Estimated by a model fitted to DFT

When substitutional Sb on the Sc sublattice next to a Sc_i interstitial in cubic Sc2O3 is calculated with ML-estimated HSE06, the pair binding energy at total charge -2 is 2.04 eV.
When B on Si's site next to F on Si's site in 3C-SiC is calculated with surrogate HSE06, the charge-conserving binding energy for B_Si(-1) + F_Si(+3) → B_Si–F_Si(+2) is 2 eV.